Estimated by a model fitted to DFT

ML-estimated HSE06 hybrid DFT predicts that the Li–Si complex (Li_Hf–Si_Hf) in m-hafnia has a binding energy (positive if they attract) (Li_Hf(+1) + Si_Hf(0) → Li_Hf–Si_Hf(+1)) of 1.28 eV.
ML-estimated HSE06 hybrid DFT predicts that vacancy-mediated Ba diffusion on the Si sublattice in silicon carbide (No. 186) (4H, net charge -4) has a migration barrier of 3.74 eV.
ML-predicted HSE06 hybrid DFT gives the Al–S complex (Al_B–S_N) in boron nitride (No. 216) (remark: shallow levels aren't counted) a transition level below conduction band (+1/-1) of 0 eV.
surrogate HSE06 hybrid DFT gives the Ca–Be complex (Ca_Ti–Beᵢ) in anatase titanium dioxide a binding energy (positive if they attract) (Fermi level at mid-gap) of 0.44 eV.